Output of a DFT surrogate for known or invented materials.

Compound, Space group, System, Theory, Remark, Result
Pd8In2Ga, Immm, -, ML-r²SCAN, -, N(E_F) 0.32 per eV per atom
RbMo7Ge2, Cmcm, -, ML-r²SCAN, -, modulus of elasticity 104 GPa
NiV2Ge, Cmcm, -, ML-r²SCAN, -, atomization energy per atom 4.8 eV atom⁻¹
H4SeO5, C2/c, "(20-1)-oriented surface, from the bulk band edges", ML-HSE06, -, EA 3.2 eV
BaMn2AsP, I4mm, -, ML-r²SCAN, -, conduction-band density-of-states effective mass 0.8 m_0
TiAl(101) on ZnGa2O4(001) (spinel structure), -, -, ML-r2SCAN+rVV10, this method failed a lab check, W_adh (upper limit 2 × metal surface energy) 2.0 J/m²
non-crystalline Co49Fe38B13 (at.%), -, -, ML-r²SCAN, a learned potential made the glass, average bond length 2.48 Å
HfZn3Ga3, P4/mmm, -, ML-r²SCAN, -, maximum ρλ over the transport axes 17 ×10⁻¹⁶ Ω m²